Typical value at room temperature, ML-estimated E_g of Zn2TeMo0.75I0.25O7 (P21): 4.05 electron volts
Typical ML-estimated band gap E_g of Pr5As2Se9Br3: 1.67 electronvolts
Similarly, the ML-estimated band gap of Fe1.97Ga0.03S3 is 0.9 eV.
> what's the room-temperature ML-estimated band gap of Na0.9Rb0.1MnO2?
1.73 eV
The ML-estimated bandgap of NiGa2O0.24S3.76 is on the order of 1.9 eV.
In addition, the ML-estimated band-gap energy of Hg3H4Se2O11 is 2.4 eV.
Actually the ML-estimated bandgap of As3Ba0.94Fe3O13Sr0.06 is 2.02 eV.
In the case of ordered GaSi0.5Sn0.5S3, the room-temperature ML-estimated energy gap is 2.3 eV.